Approximate values from a learned model (not calculations):

Compound  Symmetry  Case  Theory  Median v<sub>g</sub> of heat-carrying phonons [km/s]
VCrF6  P-1  at 300 K  ML-r2SCAN+U  3.6
tetragonal Cs<sub>2</sub>SrAs<sub>4</sub>O<sub>12</sub>  I-4, #82  for T = 300 K  ML-r2SCAN  1.7
Zr5Mo6CO23  Pbam  at 300 K  ML-r2SCAN+rVV10  3.3
trigonal BeCdS<sub>2</sub>  P3m1, #156  for T = 300 K  ML-r2SCAN  2.6
Ac3La9Mo4O24  P-1  at 300 K  ML-r2SCAN+U  2.5
Mg3Ca2WO6  C2/m  at 300 K  ML-r2SCAN+U  3.8
MgBe2(PO4)2  P21  at 300 K  ML-r2SCAN  4.1
monoclinic In<sub>3</sub>AsS<sub>3</sub>  Cm, #8  for T = 300 K  ML-r2SCAN+rVV10  1.6
Ga3Sb2P  Cc  at 300 K  ML-r2SCAN+rVV10  2.4
tetragonal BaSr<sub>2</sub>CuO<sub>5</sub>  I4/mcm, #140  for T = 300 K  ML-r2SCAN+U  2.6
AuAlS2  P63/mmc  at 300 K  ML-r2SCAN  3.3
monoclinic LiAgZrSeS<sub>2</sub>  P2<sub>1</sub>/m, #11  for T = 300 K  ML-r2SCAN  2.0
trigonal BaScIO<sub>6</sub>  P312, #149  for T = 300 K  ML-r2SCAN+U  2.5
V8O15  P-1  at 300 K  ML-r2SCAN+U+rVV10  4.2
DyZnPO  R-3m  at 300 K  ML-r2SCAN  2.7
tetragonal Ce<sub>4</sub>H<sub>12</sub>C<sub>12</sub>S<sub>3</sub>O<sub>21</sub>  P4bm, #100  for T = 300 K  ML-r2SCAN  2.4
orthorhombic BaCaMgAs<sub>2</sub>  Cmc2<sub>1</sub>, #36  for T = 300 K  ML-r2SCAN+rVV10  2.2
tetragonal CuZn<sub>2</sub>SiSe<sub>4</sub>  I-42m, #121  for T = 300 K  ML-r2SCAN  2.0
monoclinic MgZrAs<sub>2</sub>Se<sub>6</sub>  C2/m, #12  for T = 300 K  ML-r2SCAN+rVV10  1.9
triclinic Lu<sub>4</sub>FeOS<sub>6</sub>  P1, #1  for T = 300 K  ML-r2SCAN  2.0
Na2PdS2  Immm  at 300 K  ML-r2SCAN+rVV10  2.7
Bi3CrO6  Cmc21  at 300 K  ML-r2SCAN+U  1.7
trigonal Am<sub>2</sub>O<sub>2</sub>(CN<sub>2</sub>)  P-3m1, #164  for T = 300 K  ML-r2SCAN  2.2
TbOBr  P4/nmm  at 300 K  ML-r2SCAN+rVV10  2.4
orthorhombic K<sub>2</sub>PtSe<sub>2</sub>  Immm, #71  for T = 300 K  ML-r2SCAN+rVV10  2.0
monoclinic Mn<sub>3</sub>Fe<sub>4</sub>PtO<sub>8</sub>  C2/m, #12  for T = 300 K  ML-r2SCAN+rVV10  2.9
tetragonal TiAlSnHO<sub>5</sub>  I-4m2, #119  for T = 300 K  ML-r2SCAN  3.8
monoclinic Ca<sub>5</sub>Ta<sub>4</sub>Al<sub>12</sub>Pb<sub>3</sub>O<sub>36</sub>  P2<sub>1</sub>, #4  for T = 300 K  ML-r2SCAN  2.6
tetragonal Ga<sub>4</sub>SnGeTe<sub>2</sub>  I-42m, #121  for T = 300 K  ML-r2SCAN  2.0
monoclinic ThHTeCl  P2<sub>1</sub>/c, #14  for T = 300 K  ML-r2SCAN+rVV10  1.8
monoclinic MnFeSb<sub>6</sub>O<sub>12</sub>  C2/m, #12  for T = 300 K  ML-r2SCAN+U  1.9
tetragonal AlSi<sub>2</sub>As  I-42d, #122  for T = 300 K  ML-r2SCAN  3.5